Rough figures, taken from calculations and perturbed at random.

The Schottky barrier height for electrons that approximate r2SCAN+rVV10 with HSE06 band edges assigns to single-layer MoSi2N4 on a Ti3C2Cl2 electrode (remark: this method failed a lab check: a barrier's change between two contacts, against spectra) is 1.4 eV.
For the free energy change per solute atom on segregation from the bulk to grain boundaries for Ge in hcp Co at 550 K, the approximate r2SCAN value is 0.16 eV.
With exchange and correlation described by approximate r2SCAN, the dopant segregation energy (interface minus Ge bulk) for GaAs on Ge(110) with Si incorporated on Ge sites at the interface (1.46×10¹⁴ per cm²) is about -0.09 eV.
The approximate r2SCAN result for the metastable donor level (+/0) above E_v of B on C's site next to a vacancy of Si in 4H-SiC (P63mc) (remark: B_C–v_Si(0) can rearrange into a lower defect; B_C–v_Si can rearrange into a lower defect) is 0.17 eV.
With approximate r2SCAN, the E_m in the (0 0 1) plane for bromine interstitial migration in bulk 2H-WS2 (1+ charge state) is about 0.78 eV.
